# Properties predicted by machine learning for real and hypothetical materials

With ML-r2SCAN with HSE06's shift, we obtain for non-crystalline Te48Ge26P19Se7 (remark: a learned potential made the glass; this method failed a lab check) a predicted E_g (Tauc) of 0.55 eV.
With ML-r2SCAN with HSE06's shift, we obtain for non-crystalline Zr0.54Si0.46O2 (remark: a learned potential made the glass; this method failed a lab check) a predicted E_g (Tauc) of 5.49 eV.
Calculations on non-crystalline Te41Se38Sb21 with ML-r2SCAN with HSE06's shift (remark: a learned potential made the glass; this method failed a lab check) yield a predicted E_g (Tauc) of 0.74 eV.
With ML-r2SCAN with HSE06's shift, we obtain for non-crystalline Hf0.56W0.44OxNy (N/(N+O) = 0.48) (remark: a learned potential made the glass; this method failed a lab check) a predicted E_g (Tauc) of 3.00 eV.